InSbS4 [I-4], Sn_In center
functional: ML-HSE06
remark: further charges may be stable
(0/-) CTL above the VBM: 1.94 eV